| crystal | functional | remark | result |
|---|---|---|---|
| β-(AlxGa1−x)2O3 (x = 0.25)/β-(AlxGa1−x)2O3 (x = 0.625) on β-Ga2O3(001) | an ML model of a dielectric-dependent hybrid+SOC | this method failed a lab check | electron barrier from the first layer into the second 0.7 eV |
| monolayer MoSSe (S side down) on Ti(0001) | ML-r2SCAN+rVV10 | - | unrelaxed work of separation 3.1 J/m² |